However they are worded, all statements below give machine-learned estimates of the named method's results, not calculations or measurements. Some random noise has been added.

Using estimated DFT-r2SCAN, we find that the dopant segregation energy for the Zr5Ge3/Si (110) heterointerface hosting the Zn-on-Si substitution (remark: an idealized interface) is about -2.0 eV.
We consider substitutional C at an interface site in the Ni/Si (100) stack (remark: an idealized interface), for which the estimated DFT-r2SCAN segregation energy per dopant atom is -0.3 eV.
In the estimated DFT-r2SCAN description of the Ni interstitial at the junction of Zr3Si2 (U3Si2 type) and Ge (110) (remark: an idealized interface), the segregation energy is -2.4 eV.
With estimated DFT-r2SCAN, the interfacial segregation energy (energy at the preferred interface site, taking the semiconductor interior as zero) for a single Al interstitial at an interface site in the Hf3Rh5/Ge (100) stack (remark: an idealized interface) is -2.54 eV.
In estimated DFT-r2SCAN, the interface segregation energy (lowest-energy interface site minus semiconductor bulk site) associated with the Sn_Si substitutional defect at the interface between a-Al2O3 and Si (100) (remark: an idealized interface; a learned potential made the glass) is 0.7 eV.
The predicted segregation energy (best interface site versus semiconductor bulk, negative values favour pile-up) for the NiZn/Si (100) heterointerface hosting a single Ru interstitial (remark: an idealized interface), using estimated DFT-r2SCAN, is about -2.2 eV.
Note on the Sc interstitial at the Si (100) face beneath a layer of Ba (bcc) (remark: an idealized interface): segregation energy per dopant atom with estimated DFT-r2SCAN is -0.01 eV.
For the segregation energy for substitutional P at the buried interface of Yb-covered Si (111) (remark: an idealized interface), the estimated DFT-r2SCAN value is -0.99 eV.
The estimated DFT-r2SCAN number for the best-site segregation energy of substitutional P on the Si site at the Si (100) face beneath a layer of a-Al0.6Nd0.4O1.5 (remark: an idealized interface; a learned potential made the glass) is about -0.53 eV.
The estimated DFT-r2SCAN result for the dopant segregation energy of the Pt/Si (100) heterointerface hosting P at a site normally held by Si (remark: an idealized interface) is -1.0 eV.
The short answer is that the estimated DFT-r2SCAN segregation energy (energy change on moving the dopant from inside the semiconductor to its most stable interface site) for one Al atom in an interstitial position located at the Ge (110)/VGe2 boundary (remark: an idealized interface) is -3.1 eV.
